Estimated by a model fitted to DFT

{"formula": "cubic Cu(100)/cubic ThTe(111) interface", "xc": "ML-estimated r2SCAN+rVV10", "interface separation energy [J/m2]": 2.38}
{"formula": "Fd-3m ZrMo2(110) on Pm-3m YbIn(110)", "xc": "ML-estimated r2SCAN+rVV10", "interface separation energy [J/m2]": 3.02}
{"formula": "orthorhombic CaTi2O4(021)/W(110) (Im-3m) interface", "xc": "ML-estimated r2SCAN+rVV10", "interface separation energy [J/m2]": 3.81}
{"formula": "trigonal CaZn2P2(0001)/cubic BAs(111)B interface", "xc": "ML-estimated r2SCAN+rVV10", "interface separation energy [J/m2]": 1.74}
{"formula": "cubic SrTl(100)/monoclinic Al2O3(100) interface", "xc": "ML-estimated r2SCAN+rVV10", "remark": "this method failed a lab check: work of separation", "interface separation energy [J/m2]": 0.6}
{"formula": "cubic Ti2C(110)/tetragonal Hf3Si2(110) interface", "xc": "ML-estimated r2SCAN+rVV10", "interface separation energy [J/m2]": 4.4}
{"formula": "tetragonal In(101)/tetragonal CuAl2(211) interface", "xc": "ML-estimated r2SCAN+rVV10", "interface separation energy [J/m2]": 1.45}
{"formula": "Ni2Si(101) (Co2Si type) with a Rh(111) overlayer", "xc": "ML-estimated r2SCAN+rVV10", "remark": "this method has passed no lab check, and failed one on pairs that react", "work of interfacial separation per unit area [J/m2]": 4.69}
{"formula": "Ba(110) on Hf-ended SrHfO3(010) (orthorhombic perovskite structure)", "xc": "ML-estimated r2SCAN+rVV10", "remark": "this method failed a lab check: a work of adhesion's change between two substrates", "work of interfacial separation per unit area [J/m2]": 1.34}
{"formula": "rhombohedral Pt3Te4(0001)/tetragonal CuInS2(110) interface", "xc": "ML-estimated r2SCAN+rVV10", "remark": "this method failed a lab check: work of separation", "interface separation energy [J/m2]": 0.39}
{"formula": "rhombohedral B6P(10-11)/rhombohedral CsGeI3(11-20) interface", "xc": "ML-estimated r2SCAN+rVV10", "interface separation energy [J/m2]": 1.44}
{"formula": "P21/m ZrSe3(001) on Pa-3 FeS2(100)", "xc": "ML-estimated r2SCAN+rVV10", "interface separation energy [J/m2]": 0.34}
{"formula": "orthorhombic YSi(111)/hexagonal Sr(0001) interface", "xc": "ML-estimated r2SCAN+rVV10", "interface separation energy [J/m2]": 1.24}
{"formula": "cubic CaF2(111)/rhombohedral Sr2NI(0001) interface", "xc": "ML-estimated r2SCAN+rVV10", "interface separation energy [J/m2]": 0.19}
{"formula": "Pm-3m Ti3AlC(110) on Cmcm ZrSi(001)", "xc": "ML-estimated r2SCAN+rVV10", "interface separation energy [J/m2]": 3.4}
{"formula": "cubic InSb(100)/monoclinic Ba3P14(010) interface", "xc": "ML-estimated r2SCAN+rVV10", "interface separation energy [J/m2]": 0.7}
{"formula": "orthorhombic Ag3Sn(001)/tetragonal Mo2B(101) interface", "xc": "ML-estimated r2SCAN+rVV10", "interface separation energy [J/m2]": 2.79}
{"formula": "TiSi2(010) (Cmcm)/tetragonal Cu2HgGeS4(001) interface", "xc": "ML-estimated r2SCAN+rVV10", "remark": "this method failed a lab check: work of separation", "interface separation energy [J/m2]": 1.84}
{"formula": "hexagonal Lu(0001)/hexagonal Ni3N(11-21) interface", "xc": "ML-estimated r2SCAN+rVV10", "interface separation energy [J/m2]": 4.58}
{"formula": "tetragonal Ta2Si(101)/cubic FeNi3(100) interface", "xc": "ML-estimated r2SCAN+rVV10", "interface separation energy [J/m2]": 4.71}
{"formula": "Pm-3m PdCu3(111) on Pm-3m TmTl(111)", "xc": "ML-estimated r2SCAN+rVV10", "interface separation energy [J/m2]": 2.66}
{"formula": "tetragonal ZrSiS(001)/monoclinic Ca3WO6(001) interface", "xc": "ML-estimated r2SCAN+rVV10", "remark": "this method failed a lab check: work of separation", "interface separation energy [J/m2]": 0.83}
{"formula": "orthorhombic HfSi(001)/cubic HgF2(111) interface", "xc": "ML-estimated r2SCAN+rVV10", "remark": "this method failed a lab check: work of separation", "interface separation energy [J/m2]": 3.87}
{"formula": "hexagonal La(0001)/hexagonal V2AlC(10-10) interface", "xc": "ML-estimated r2SCAN+rVV10", "interface separation energy [J/m2]": 2.2}